Estimates for ideal, clean interfaces

ML-r2SCAN+rVV10 run on Y3Ge4 (001) [Cmcm]/antimony telluride (0001) [R-3m] (remark: this method failed a lab check: work of separation) finished: work of interfacial separation = 0.96 J/m^2
ML-r2SCAN+rVV10 run on MnGa (001) [P4/mmm]/thorium tetrachloride (001) [I41/amd] (remark: this method failed a lab check: work of separation) finished: work of interfacial separation = 0.75 J/m^2
ML-r2SCAN+rVV10 run on scandium antimonide (100) [Fm-3m]/scandium trialuminide (111) [Pm-3m] finished: work of interfacial separation = 1.49 J/m^2
ML-r2SCAN+rVV10 run on yttrium phosphide (100) [Fm-3m]/indium monoselenide (0001) [R3m] (remark: this method failed a lab check: work of separation) finished: work of interfacial separation = 0.38 J/m^2
ML-r2SCAN+rVV10 run on TaMoN (001) [P4/nmm]/CdZnTe2 (100) [P-4m2] [zincblende (110)] (remark: this method failed a lab check: work of separation) finished: work of interfacial separation = 0.69 J/m^2
ML-r2SCAN+rVV10 run on cadmium germanium arsenide (110) [I-42d]/bismuth indate (100) [Pna21] finished: work of interfacial separation = 1.16 J/m^2
ML-r2SCAN+rVV10 run on neodymium monoselenide (100) [Fm-3m]/titanium monoboride (001) [Pnma] finished: work of interfacial separation = 2.21 J/m^2
ML-r2SCAN+rVV10 run on zirconium (0001) bonded to sodium oxide (111) (antifluorite structure) (remark: this method failed a lab check: a work of adhesion's change between two substrates) finished: work of separation (WoS) = 0.7 J/m^2
ML-r2SCAN+rVV10 run on P41212 Ti5Si4(001) on R-3m CuGaO2(01-12) (remark: this method failed a lab check: work of separation) finished: work of interfacial separation = 1.68 J/m^2
ML-r2SCAN+rVV10 run on Cr3C (001) [Pnma]/cobalt distannide (100) [I4/mcm] finished: work of interfacial separation = 3.68 J/m^2
ML-r2SCAN+rVV10 run on scandium (0001) bonded to magnesium oxide (110) (rock salt structure) (remark: this method failed a lab check: a work of adhesion's change between two substrates) finished: work of separation (WoS) = 2.44 J/m^2
ML-r2SCAN+rVV10 run on CoGa3 (100) [P42/mnm]/nickel monosilicide (111) [Pnma] finished: work of interfacial separation = 2.79 J/m^2
ML-r2SCAN+rVV10 run on VNi3 (001) [I4/mmm]/calcium magnesium nitride (10-11) [P-3m1] (remark: this method failed a lab check: work of separation) finished: work of interfacial separation = 2.1 J/m^2
ML-r2SCAN+rVV10 run on ruthenium aluminide (110) bonded to PtCoO2 (01−12) (delafossite structure) (remark: this method has passed no lab check, and failed one on pairs that react) finished: work of separation (WoS) = 3 J/m^2
ML-r2SCAN+rVV10 run on CoPt (001) [P4/mmm]/lead zirconate (011) [Pbam] (remark: this method failed a lab check: work of separation) finished: work of interfacial separation = 1.57 J/m^2
ML-r2SCAN+rVV10 run on ruthenium dioxide (100) [P42/mnm]/potassium bromide (110) [Fm-3m] (remark: this method failed a lab check: work of separation) finished: work of interfacial separation = 0.43 J/m^2